These calculated values have been blurred a little, so none is exact.

Here the hole barrier from the lower sheet into the upper for phosphorene on BiI3 (remark: this method failed a lab check: barrier for holes) is given by approximate r2SCAN+rVV10 with HSE06 band edges as -1.23 eV.
The approximate HSE06 value of the binding energy (positive if they attract) (between neutral defects) for an O vacancy paired with substitutional W on the Hf site in monoclinic HfZrO4 (Pc, no. 7, ordered alloy) is 1.12 eV.
[approximate HSE06] The migration barrier (within the (0 0 1) plane) for Si hopping between interstitial positions in hexagonal GaN (P63mc, no. 186, wurtzite, net charge +4) (remark: In r2SCAN another form that isn't compact lies up to 0.1 eV below the one that the barrier counts from) is about 2.0 eV.
The approximate HSE06 + spin-orbit coupling number for the hole barrier from the first layer into the second of the interface of SiGe (Ge fraction 0.5) with SiSn (Sn fraction 0.125) grown on Si0.125Ge0.875(001) is -0.1 eV.
Within the approximate r2SCAN approximation, the free energy of segregation to grain boundaries for the In impurity in HCP Co at T = 600 K takes the value about -0.6 eV.
The approximate r2SCAN functional places the migration barrier (along [0 0 1]) for Sb hopping between interstitial positions in trigonal SiO2 (P3221, no. 154, α-quartz, triply positive) (remark: The lowest form's or the saddle's largest moves, in the smaller cell and then in HSE06, add up to over 0.8 Å, so HSE06's value is less sure) at 0.4 eV.
Turning to vacancy-mediated O diffusion on the S sublattice in hexagonal MoS2 (P63/mmc, no. 194, bulk 2H, net charge 0) (remark: At the highest saddle the closed shell isn't the lowest electronic state; If the spin changes on the way, to 2 unpaired electrons, the barrier in r2SCAN could be as low as 2.74 eV; If the spin changes on the way, to 2 unpaired electrons, the barrier in HSE06 could be as low as 2.54 eV), the approximate r2SCAN upper bound on the migration barrier (in all three dimensions) amounts to about 6.0 eV.
Within approximate HSE06, the transition level below conduction band (+1/0) for a C vacancy paired with substitutional B on the C site in 4H-SiC comes to about 0.5 eV.
The table lists the approximate r2SCAN lowest energy found relative to the nearest pair (charge -1, 4.47 Å apart) for substitutional Ta on the Zr site paired with substitutional C on the O site in monoclinic ZrO2 as 0.52 eV.
If you need the conduction offset (film less substrate) for P-3m1 Ge2Sb2Te5(0001) on P42/nmc HfO2(101), approximate r2SCAN+rVV10 with HSE06 band edges gives about -2.33 eV.
The table lists the approximate r2SCAN lowest energy found relative to the nearest pair (charge +2, 3.08 Å apart) for substitutional Si on the Al site paired with substitutional O on the N site in wurtzite AlN (P63mc, no. 186) as about -0.36 eV.
Note that the approximate r2SCAN (Ansatz, on a learned potential's structure, mesh ang: 32) segregation energy per defect for the Σ5(310) CSL boundary of Mo (cell enlarged 2-fold) hosting O in interstitial cavity 1 is -1.73 eV.
The migration barrier (in all three dimensions) for Ge hopping between interstitial positions in cubic MgO (Fm-3m, no. 225, rock-salt, doubly positive), according to approximate HSE06, is about 2.03 eV.
